Learned estimates of DFT results for real and hypothetical materials:

[an ML model of a dielectric-dependent hybrid with spin–orbit coupling] Ca0.5Pb0.5Zr0.25Ti0.75O3/Ba0.5Sr0.5ZrO3 on SrHfO3(001) (remark: this method failed a lab check): hole barrier from the first layer into the second layer = 1.58 eV
[ML-r2SCAN+rVV10] triclinic Mg2Ge6SeS3O4 (P1): m_h = 0.95 m0
[ML-r2SCAN] monoclinic Fe4PdZn (C2/c): intraband plasma frequency = 5.05 eV
[ML-r2SCAN+rVV10] amorphous Ge0.42Sb0.24Te0.23Se0.11 (remark: a learned potential made the glass): density ρ = 5.52 g/cm3
[ML-r2SCAN] orthorhombic Dy2Ta2Fe2Se3O3 (Cmcm): formation energy per atom = -1.93 eV/atom
[ML-r2SCAN+rVV10] L12 Fe3Ge: intraband plasma frequency = 4.91 eV
[an ML model of the study of adsorption in HSE06 (starting from r2SCAN's structures)] tetragonal HoNi2Si3 (I4/mmm), (301) slab: energy of adsorption of OH from the Heyd–Scuseria–Ernzerhof (HSE06) functional = -1.49 eV
[ML-r2SCAN] amorphous Nb0.38Si0.1P0.52 (remark: a learned potential made the glass; the modulus is about 15% above a fully relaxed glass's): Young's modulus of elasticity = 145 GPa
[ML-r2SCAN] orthorhombic BaZnGeS4 (Ama2), (110) slab: ionization potential = 6.21 eV
[ML-r2SCAN+rVV10] amorphous Zr45Ti30Cr25 oxide (remark: a learned potential made the glass): Young's modulus of elasticity = 107 GPa
[ML-r2SCAN with HSE06 band edges] indium on top of c-BN(110) (remark: this method failed a lab check): n-type Schottky barrier height = 2.02 eV
[ML-r2SCAN and r2SCAN+rVV10] triclinic LiSe3 (P1): ε(0) = 13.6
[ML-r2SCAN+rVV10] C2/m CuAl(001)/P42/mnm molybdenum dioxide (101) (remark: this method failed a lab check): ideal work of separation = 2.38 J/m^2
[ML-r2SCAN+rVV10] Pm-3m potassium nickel trifluoride (100)/Pm-3m scandium fluoride (100), lattice match 3 (remark: this method failed a lab check): ideal work of separation = 1.00 J/m^2
[ML-r2SCAN+rVV10] rhombohedral Au3AlS4 (R-3m): formation energy per atom = -0.35 eV/atom
[ML-r2SCAN+rVV10] Fm-3m KCl(100) on R-3m RbSmO2(0001) (remark: this method failed a lab check): ideal work of separation = 0.12 J/m^2